Machine-learning estimates for materials that may not exist:

SnCu2Ho2 (space group Cmmm, No. 65) by ML-DFT (r2SCAN) → formation energy from the elements -0.50 eV atom⁻¹
Mn3As4O14 (space group P1, No. 1) by ML-r2SCAN+U → formation energy from the elements -1.61 eV atom⁻¹
Rh12MoV2TiTa2 (space group P6_3/mcm, No. 193) by ML-r2SCAN+rVV10 → formation energy from the elements -0.55 eV atom⁻¹
Cs2Li3Br5 (space group C2/m) by ML-r2SCAN+rVV10 → formation energy from the elements -1.86 eV atom⁻¹